* As3Ca3OTa [Pnma], point defect v_O: ML-HSE06 (remark: further charges may be stable) acceptor ionization energy (0/-) 1.9 eV
* Mg6IrCu5 [Amm2]: ML-r2SCAN ΔHf -0.1 eV per atom